## SrSc<sub>2</sub>Te<sub>4</sub> (C2/m, No. 12), temperature: 300
ML-r2SCAN+rVV10 results
Tr(κ<sub>L</sub>)/3 of the isotopically pure material at 300 K (BTE, r2SCAN functional): 2.70 W/mK

## BeZnGe<sub>2</sub>As<sub>4</sub> (I-4, No. 82), at 300 K
ML-DFT-r2SCAN results
lattice thermal conductivity κ<sub>l</sub> in the absence of isotopic disorder: 29.2 W/mK